Fe3Cr3Si2 (Pn-3m) was studied in ML-r²SCAN, where its energy of formation equals -0.09 eV/atom. Cu2BaP2 (No. 129) was studied in ML-r²SCAN, where its plasma frequency equals 4.47 eV. Within ML-r2SCAN with HSE06 band edges, a PtZn/Si(110) Schottky contact (remark: this method failed a lab check) is found to have an electron barrier of 0.62 eV. the FeSi(100) [P213]/GeAsSe(001) [Pnna] interface was studied in ML-r2SCAN+rVV10 with HSE06 band edges, where its valence offset (film less substrate) equals 0.56 eV.